Q: What does ML-DFT-HSE06 give for SiSnTe4 (space group #8)?
A: The predicted band-gap energy is 0.23 eV.

Q: What does ML-DFT-HSE06 give for TlGaWO6 (space group #150)?
A: The predicted band-gap energy is 3.22 eV.

Q: What does ML-DFT-HSE06 give for InZnPO4 (space group #4)?
A: The predicted band-gap energy is 3.54 eV.

Task: estimate the ML-DFT-HSE06 result for RbSb5S8 (space group #7).
Answer: predicted band-gap energy 2.14 eV

Task: estimate the ML-DFT-HSE06 result for C16H12MnN2O4 (space group #1).
Answer: predicted band-gap energy 2.89 eV

Q: What does ML-DFT-HSE06 give for Te2PtCl3F3 (space group Pm-3m)?
A: The predicted band-gap energy is 1.75 eV.

Task: estimate the ML-DFT-HSE06 result for Ag2ScInS4 (space group #82).
Answer: predicted band-gap energy 2.54 eV

Task: estimate the ML-DFT-HSE06 result for Y2TaNbSi2 (space group P-4m2).
Answer: predicted band-gap energy 0.00 eV

Task: estimate the ML-DFT-HSE06 result for MnNb17O18 (space group Pmmm).
Answer: predicted band-gap energy 0.00 eV

Q: What does ML-DFT-HSE06 give for Tl2TiSb2SnO11 (space group #15)?
A: The predicted band-gap energy is 1.97 eV.

Task: estimate the ML-DFT-HSE06 result for RaGaF6 (space group #225).
Answer: predicted band-gap energy 0.00 eV

Q: What does ML-DFT-HSE06 give for Sr2MgAsP (space group #36)?
A: The predicted band-gap energy is 1.86 eV.

Q: What does ML-DD-r²SCANH with spin-orbit coupling give for CaSiN2 (space group P21/c)?
A: The predicted band-gap energy is 5.31 eV.

Q: What does ML-G0W0 with spin-orbit coupling give for CaIn2Te4 (space group #82)?
A: The predicted band-gap energy is 2.54 eV.

Task: estimate the ML-DFT-HSE06 result for anti-La2O3-type Mg3N2.
Answer: predicted band-gap energy 2.60 eV

Q: What does ML-HSE06+D3 give for MgSrCuGaS3Se (space group #129)?
A: The predicted band-gap energy is 2.15 eV.